Estimates for ideal, clean interfaces

body-centered cubic Nb(110) deposited on cubic AlP(110)
functional: estimated r2SCAN+rVV10
remark: this method failed a lab check: work of separation
work per unit area to separate the interface into two free surfaces: 2.71 J m⁻²

I4/mcm Hf2Ge(211) on Fm-3m Ni(110)
functional: estimated r2SCAN+rVV10
work per unit area to separate the interface into two free surfaces: 3.84 J m⁻²

cubic ScAl₃(110) deposited on cubic ZnSe(110)
functional: estimated r2SCAN+rVV10
remark: this method failed a lab check: work of separation
work per unit area to separate the interface into two free surfaces: 1.51 J m⁻²

cubic KBr(100) deposited on orthorhombic P(010)
functional: estimated r2SCAN+rVV10
work per unit area to separate the interface into two free surfaces: 0.25 J m⁻²